Output of a DFT surrogate for materials that may not exist (not calculations).

With ML-r2SCAN+rVV10 with HSE06 band edges, we obtain for Zr3GeO8 (101) on top of SnWO4 (010) a valence offset (film less substrate) of -2.19 eV.

Calculations on F-43m ScPtSb(110) on F-43m AlP(110), fit 2 with ML-r2SCAN+rVV10 with HSE06 band edges yield a valence offset (film less substrate) of 1.71 eV.

Calculations on SrBiO3 (011) on top of InSiTe3 (0001) with ML-r2SCAN+rVV10 with HSE06 band edges yield a valence offset (film less substrate) of 0.23 eV.

With ML-r2SCAN+rVV10 with HSE06 band edges, we obtain for monoclinic Ga2O3 (100) on top of Rb2O (110), lattice match 3 a valence offset (film less substrate) of -2.46 eV.

With ML-r2SCAN+rVV10 with HSE06 band edges, we obtain for BaF2 (110) on top of SrF2 (111) a valence offset (film less substrate) of 0.21 eV.

Calculations on Cu3VSe4 (100) on top of KCl (100) (Pm-3m) with ML-r2SCAN+rVV10 with HSE06 band edges yield a valence offset (film less substrate) of 2.25 eV.

Calculations on SiO2 (100) (I-42d) on top of ScAlN2 (110) [wurtzite (10-10)], lattice match 3 with ML-r2SCAN+rVV10 with HSE06 band edges yield a valence offset (film less substrate) of -2.67 eV.

With ML-r2SCAN+rVV10 with HSE06 band edges, we obtain for Ca2Si (100) on top of hexagonal GaN (11-20) a valence offset (film less substrate) of 2.00 eV.

Calculations on ZnIn2Se4 (100) on top of NaBr (100) with ML-r2SCAN+rVV10 with HSE06 band edges yield a valence offset (film less substrate) of 0.05 eV.

With ML-r2SCAN+rVV10 with HSE06 band edges, we obtain for R3m GeTe(11-20) on Pnma Sb2S3(100), fit 2 a valence offset (film less substrate) of 1.31 eV.

With ML-r2SCAN+rVV10 with HSE06 band edges, we obtain for RuP2 (010) on top of BP (110) a valence offset (film less substrate) of -0.64 eV.

Calculations on trigonal Pr2O3 (01-11) on top of trigonal La2O3 (01-11) with ML-r2SCAN+rVV10 with HSE06 band edges (remark: 4f levels left out) yield a valence offset (film less substrate) of 0.02 eV.